Formula  Symmetry  Case  Method  Remark  Result
Sc4SAsN2  P-6m2, hexagonal  -  ML-r2SCAN  -  energy of formation -1.90 eV/atom
melt-quenched amorphous Zn–In–Zr–Ga–O (20.4 at.% Zn, 11.9 at.% In, 7.7 at.% Zr, 2.6 at.% Ga and 57.4 at.% O)  -  -  ML-r2SCAN+rVV10  a learned potential made the glass  Young's modulus 105 GPa
Tm2GeTe  R-3m, rhombohedral  (10-14)-oriented surface  ML-r2SCAN  -  surface energy 0.70 J/m2
lithium tetrafluoroantimonate  P2_13, cubic  (110)-oriented surface, from the bulk band edges  ML-r2SCAN  -  ionization energy 7.90 eV
Zr2IrAl3  P6_3/mmc, hexagonal  -  ML-r2SCAN  -  plasma frequency 2.98 eV
CaYAuTe3  Cmcm, orthorhombic  at 300 K  ML-r2SCAN+rVV10  -  isotopically pure lattice thermal conductivity 0.78 W/(m K)
YLF(101)–lead(111) interface  -  -  ML-r2SCAN+rVV10 with HSE06 band edges  -  electron barrier 3.83 eV
InSb2S4Cl  C2/m, monoclinic  Mg dopant on an In site  ML-r2SCAN+rVV10 with HSE06 band edges  further charges may be stable  transition level above valence band (0/-1) 0.09 eV
melt-quenched amorphous B–Ta–Si–Mg–O (10.2 at.% B, 9.1 at.% Ta, 8.7 at.% Si, 8.3 at.% Mg and 63.7 at.% O)  -  -  ML-r2SCAN with HSE06's shift  a learned potential made the glass; this method failed a lab check  estimated Tauc gap 5.25 eV
Rb2ZnCdF6  Fm-3m, cubic  -  ML-r2SCAN  -  mean electron mass 0.45 m_e
arsenic(01-12)/monolayer platinum disulfide junction  -  -  ML-r2SCAN+rVV10 with HSE06 band edges  this method failed a lab check  electron barrier 0.59 eV
C21Cl15BiO6  R3, rhombohedral  -  ML-r2SCAN+rVV10  -  shear modulus 4.79 GPa
amorphous SiO2/HfO2 with a mixed-oxide dipole layer (75% Sr, 25% Yb)  -  -  ML-r2SCAN  a learned potential made the glass; this method failed a lab check; the HfO2 is largely crystalline  threshold shift -0.976 V
ScPd3(100) contact on cubic zirconia(111)  -  -  ML-r2SCAN+rVV10 with HSE06 band edges  this method failed a lab check  electron barrier 1.13 eV
TiTa4Se5S3  P6_3mc, hexagonal  -  ML-r2SCAN+rVV10  -  plasma frequency 1.20 eV
Bi2TeSe5  Cmcm, orthorhombic  neutral Se vacancy defect, Se-rich  ML-r2SCAN+rVV10  -  defect formation energy 0.52 eV
Cu(001) on GaPO4(01−12) (berlinite structure)  -  -  ML-r2SCAN+rVV10 with HSE06 band edges  -  electron barrier 2.43 eV
K4OF2  R-3m, rhombohedral  -  ML-r2SCAN  -  bulk modulus 26.3 GPa
Sr6Gd2GaGe2  F-43m, cubic  -  ML-PBEsol  -  energy of formation -0.34 eV/atom
In6WO12  R-3  O migration by the vacancy mechanism, charge: -2, path: the easiest  ML-HSE06 on a learned potential's paths  -  migration barrier 0.95 eV
diiron boride (001) contact on calcium oxide (100)  -  -  ML-r2SCAN+rVV10 with HSE06 band edges  this method failed a lab check  electron barrier 2.18 eV
KNa9Al3Ge3BrO18  P2_1, monoclinic  at 300 K  ML-r2SCAN  -  isotopically pure lattice thermal conductivity 1.19 W/(m K)
MoNiPt6  P4/mmm, tetragonal  -  ML-r2SCAN  -  plasma frequency 3.55 eV
Na2Cu2Ni3RuO11  C2/m  -  ML-r2SCAN+U  -  estimated band gap 0.08 eV
Al0.9375Ga0.0625As0.875P0.125–AlGaAs (Al content 87.5%) heterointerface, (001) orientation, at the in-plane lattice constant of GaAs  -  -  ML-HSE06+SOC  this method failed a lab check  hole barrier from the first layer into the second -0.09 eV
melt-quenched amorphous GeSbSe (atomic ratio Ge:Sb:Se = 6:49:45)  -  -  ML-r2SCAN+rVV10  a learned potential made the glass  Young's modulus 23.0 GPa
tellurium(10-10)/lanthanum oxyorthosilicate (010) interface  -  -  ML-r2SCAN+rVV10 with HSE06 band edges  -  valence offset (film less substrate) 2.49 eV
Ta4Mo3Pt  Pmmm  -  ML-r2SCAN  -  shear modulus 98 GPa
Al0.9375Ga0.0625As0.4375Sb0.5625–InAlAs (In content 18.75%) heterointerface, (001) orientation, at the in-plane lattice constant of In0.625Ga0.375As  -  -  ML-HSE06+SOC  this method failed a lab check  hole barrier from the first layer into the second 0.37 eV
LaPdAl  Pbcm, orthorhombic  (120)-oriented surface  ML-r2SCAN  -  work function 3.28 eV
CaPFeTiO6  P2_1, monoclinic  -  ML-r2SCAN+U, with HSE06's ε∞  -  static permittivity 15.0
dimolybdenum nitride/aluminum nitride (10-10) Schottky junction  -  -  ML-r2SCAN  -  interface energy 2.20 J/m²